The numbers that follow are not calculations or measurements: all are machine-learned estimates of what the specified method would give. Some random noise has been added.

For the Ta₂Si/Si(100) interface with substitutional N on the Si site (remark: an idealized interface), surrogate DFT-r2SCAN gives the interface segregation energy as about -1.84 eV.
Applied to interstitial N placed at the Lu (hcp)-on-Si(110) interface (remark: an idealized interface), surrogate DFT-r2SCAN gives the dopant segregation energy (best interface site relative to the semiconductor interior, negative if the interface is preferred) as -3.8 eV.
Question: For the a-HfTiO₄/Si(100) interface with a single Fe interstitial (remark: an idealized interface; a learned potential made the glass), what is the best-site segregation energy (interface minus semiconductor interior) in surrogate DFT-r2SCAN? Answer: about -0.2 eV.
This section concerns the Zr_i defect at the junction of Ti₅Sn₃ and Si(111) (remark: an idealized interface), whose best-site segregation energy (interface minus semiconductor interior) in surrogate DFT-r2SCAN is -3.14 eV.
This section concerns Al occupying one Ge site at the interface that Ge(110) forms with Co (remark: an idealized interface), whose interface segregation energy (referenced to the dopant inside the semiconductor, negative if the best interface site attracts it) in surrogate DFT-r2SCAN is -1.10 eV.
Surrogate DFT-r2SCAN | substitutional S on the Si site at the plane of contact between a-TaYO₄ and Si(100) (remark: an idealized interface; a learned potential made the glass) | interface segregation energy (lowest-energy interface site minus semiconductor bulk site) | about -1.19 eV
With the surrogate DFT-r2SCAN functional, the best-site segregation energy (interface minus semiconductor interior) for an extra Mo atom between lattice sites at an interface site in the Au/Si(110) stack (remark: an idealized interface) works out to -1.3 eV.
Result for one Au atom in an interstitial position where PdSn₃ (relaxed from COD 1536193) meets Si(110) (remark: an idealized interface), surrogate DFT-r2SCAN level, interface segregation energy (referenced to the dopant inside the semiconductor, negative if the best interface site attracts it): -2.2 eV.
Applied to Zn on a host lattice site at an interface site in the a-Sc₀.₉Hf₀.₁O₁.₅₅/Si(100) stack (remark: an idealized interface; a learned potential made the glass), surrogate DFT-r2SCAN gives the minimum segregation energy (interface minus semiconductor interior, at the most favourable site) as about 0.02 eV.
The dopant segregation energy for an interface between Mo₃Ga (relaxed from COD 4003990) and Si(110) containing one Ga atom in place of a host Si atom (remark: an idealized interface), according to surrogate DFT-r2SCAN, is about -1.0 eV.
If surrogate DFT-r2SCAN is used for substitutional P at the boundary between Si(111) and a film of Pd₅In₃ (remark: an idealized interface), the resulting minimum segregation energy (interface minus semiconductor interior, at the most favourable site) is -0.7 eV.
Result for the Sc interstitial at the buried interface of a-Ta₀.₆Si₀.₄O₂.₃-covered Si(100) (remark: an idealized interface; a learned potential made the glass), surrogate DFT-r2SCAN level, dopant segregation energy: about -2.71 eV.
[surrogate DFT-r2SCAN] The segregation energy per dopant atom for the Pd_i defect in the interfacial region of Zr₂Cu/Si(111) (remark: an idealized interface) is -2.00 eV.
For In at a site normally held by Ge at the interface that Ge(111) forms with Er₅Si₃ (remark: an idealized interface), we find the surrogate DFT-r2SCAN dopant segregation energy to be about -0.97 eV.
Next is F at an interstitial site at the LaGe (relaxed from COD 7222537)/Ge(110) interface (remark: an idealized interface), where surrogate DFT-r2SCAN puts the interface segregation energy (lowest-energy interface site minus semiconductor bulk site) at -3.21 eV.
